Calculated results with some random noise added

At the approximate HSE06 level, interstitial C next to interstitial F in 4H-SiC (P63mc) shows a binding energy (positive if they attract) (C_i(0) + F_i(-1) → C_i–F_i(-1)) of 0.53 eV.
At the approximate HSE06 level, a P-for-S substitution complexed with a Ta-for-Mo substitution in molybdenite (molybdenum disulfide) (P6₃/mmc) shows a binding energy (positive if they attract) (P_S(-1) + Ta_Mo(-1) → P_S–Ta_Mo(-2)) of -0.87 eV.
At the approximate HSE06 level, a H interstitial defect complexed with a H interstitial defect in monoclinic hafnium oxide (P2₁/c) shows a binding energy (positive if they attract) (H_i(+1) + H_i(+1) → H_i–H_i(+2)) of 0.13 eV.
According to approximate HSE06, a Hf vacancy defect complexed with a H interstitial defect in HfZrO₄ (HZO) (Pc) (ordered alloy) (remark: v_Hf can rearrange into a lower defect) has a binding energy (positive if they attract) (v_Hf(-2) + H_i(+1) → v_Hf–H_i(-1)) of 1.69 eV.
At the approximate HSE06 level, a Cl-for-O substitution complexed with a Li-for-Ga substitution in monoclinic gallium oxide shows a binding energy (positive if they attract) (Cl_O(+1) + Li_Ga(-1) → Cl_O–Li_Ga(0)) of 1.7 eV.
According to approximate HSE06, a Ga-for-Sn substitution complexed with a Zn-for-Sn substitution in cassiterite (tin dioxide) (remark: the host may rearrange around Ga_Sn–Zn_Sn(0)) has a binding energy (positive if they attract) (Ga_Sn(0) + Zn_Sn(0) → Ga_Sn–Zn_Sn(0)) of 1.59 eV.
According to approximate HSE06, C on Al's site next to Ti on Al's site in α-Al2O3 (R-3c) (remark: C_Al–Ti_Al(-3) has rearranged away from the named sites; the host may rearrange around C_Al(-3)) has a binding energy (positive if they attract) (C_Al(-3) + Ti_Al(0) → C_Al–Ti_Al(-3)) of 1.33 eV.
At the approximate HSE06 level, an Ag-for-Zn substitution complexed with a H interstitial defect in wurtzite zinc oxide shows a binding energy (positive if they attract) (between neutral defects) of 2.2 eV.
At the approximate HSE06 level, a substitutional As atom complexed with a substitutional S atom in c-silicon shows a binding energy (positive if they attract) (Fermi level at mid-gap) of 0.67 eV.
According to approximate HSE06, a F-for-O substitution complexed with a Sn-for-Si substitution in α-quartz silica (P3₂21) has a binding energy (positive if they attract) (Fermi level at mid-gap) of 0.66 eV.
According to approximate HSE06, a Ge-for-La substitution complexed with a La vacancy defect in A-lanthanum oxide (remark: the host may rearrange around Ge_La–v_La(+1); Ge_La–v_La can rearrange into a lower defect; the host may rearrange around v_La(0)) has a binding energy (positive if they attract) (Ge_La(+1) + v_La(0) → Ge_La–v_La(+1)) of 0.54 eV.
At the approximate HSE06 level, a Sn-for-Ga substitution complexed with a Ga vacancy defect in InGaZnO₄ (IGZO) (P2/m) (ordered alloy) (remark: the host may rearrange around v_Ga(0); v_Ga can rearrange into a lower defect) shows a binding energy (positive if they attract) (Fermi level at mid-gap) of 0.99 eV.
According to approximate HSE06, a Mg-for-Ga substitution complexed with a S-for-As substitution in zinc-blende gallium arsenide (F4̄3m) has a binding energy (positive if they attract) (Fermi level at the valence band's top) of 0.76 eV.
According to approximate HSE06, a La-for-Zr substitution complexed with a P-for-Si substitution in ZrSiO₄ (zirconium silicate) (I4₁/amd) has a binding energy (positive if they attract) (Fermi level at the valence band's top) of -0.19 eV.
At the approximate HSE06 level, Ga on Mg's site next to Ga on Mg's site in MgO (Fm-3m) shows a binding energy (positive if they attract) (between neutral defects) of 0.58 eV.
According to approximate HSE06, a Hf-for-Al substitution complexed with an O vacancy defect in rhombohedral perovskite lanthanum aluminate has a binding energy (positive if they attract) (Hf_Al(+1) + v_O(+2) → Hf_Al–v_O(+3)) of -0.86 eV.
At the approximate HSE06 level, a C-for-N substitution complexed with an Al vacancy defect in 2H-aluminum nitride (remark: C_N–v_Al can rearrange into a lower defect; v_Al can rearrange into a lower defect) shows a binding energy (positive if they attract) (Fermi level at mid-gap) of 0.23 eV.
According to approximate HSE06, a substitutional S atom complexed with a H interstitial defect in alpha-germanium has a binding energy (positive if they attract) (S_Ge(0) + H_i(+1) → S_Ge–H_i(+1)) of 1.89 eV.
At the approximate HSE06 level, a Hf-for-In substitution complexed with a Mo-for-In substitution in cubic indium oxide (remark: Hf_In–Mo_In(+4) may not be converged) shows a binding energy (positive if they attract) (Fermi level at the host's own trapped hole's level) of -0.84 eV.
According to approximate HSE06, Ta on Zr's site next to Y on Zr's site in monoclinic ZrO2 (P21/c) has a binding energy (positive if they attract) (Ta_Zr(+1) + Y_Zr(-1) → Ta_Zr–Y_Zr(0)) of 0.33 eV.
At the approximate HSE06 level, B on Si's site next to P on Si's site in HfSiO4 (I41/amd) shows a binding energy (positive if they attract) (between neutral defects) of 5.57 eV.
According to approximate HSE06, a B-for-Si substitution complexed with a Si vacancy defect in zinc-blende SiGe (ordered alloy) (remark: B_Si–v_Si(-3) can rearrange into a lower defect; B_Si–v_Si can rearrange into a lower defect; B_Si(-1) can rearrange into a lower defect) has a binding energy (positive if they attract) (B_Si(-1) + v_Si(-2) → B_Si–v_Si(-3)) of -0.67 eV.
According to approximate HSE06, a B-for-Ga substitution complexed with a Sn-for-Ga substitution in wurtzite gallium nitride (P6₃mc) has a binding energy (positive if they attract) (Fermi level at the conduction band's bottom) of 0.13 eV.
According to approximate HSE06, a C-for-P substitution complexed with a Cd-for-In substitution in zinc-blende indium phosphide (F4̄3m) (remark: C_P–Cd_In(+2) can rearrange into a lower defect; the host may rearrange around C_P–Cd_In(+2); C_P–Cd_In can rearrange into a lower defect) has a binding energy (positive if they attract) (Fermi level at the valence band's top) of 0.54 eV.
According to approximate HSE06, an Y-for-Ca substitution complexed with an Y-for-Ca substitution in fluorite calcium fluoride (remark: the host may rearrange around Y_Ca–Y_Ca(0)) has a binding energy (positive if they attract) (between neutral defects) of 0.81 eV.
At the approximate HSE06 level, a C-for-B substitution complexed with a S-for-N substitution in zinc-blende boron nitride (remark: C_B–S_N(-2) can rearrange into a lower defect; C_B–S_N(-2) has rearranged away from the named sites; C_B–S_N can rearrange into a lower defect) shows a binding energy (positive if they attract) (C_B(-1) + S_N(+1) + 2 e⁻ → C_B–S_N(-2)) of 2 eV.
According to approximate HSE06, a Mg-for-Ti substitution complexed with an O vacancy defect in rutile titanium dioxide (P4₂/mnm) (remark: sensitive to the host's soft mode; the host may rearrange around Mg_Ti–v_O(+2)) has a binding energy (positive if they attract) (Mg_Ti(0) + v_O(+2) → Mg_Ti–v_O(+2)) of 1.02 eV.